Machine-learning estimates for known or invented materials (not calculations).

Compound, Space group, Functional, Shear sound velocity [km s⁻¹]
La₆VTe₂Pd₆, P2₁, ML-r²SCAN, 1.67
Ni₂Ba₃Si₇, Cmmm, ML-r²SCAN, 2.78
W₇Hf, P4/mmm, ML-r²SCAN, 2.69
TiHoSi, P4/nmm, ML-r²SCAN, 3.06
Ni₁₄Fe₈In₇MnTi₆, P4/mmm, ML-r²SCAN, 2.80
IrMn₄Zr₉, P6₃/mmc, ML-r²SCAN, 2.41
InPtLi₂, F4̄3m, ML-r²SCAN, 1.67
FeIr5As, P4/mmm, ML-r²SCAN, 2.69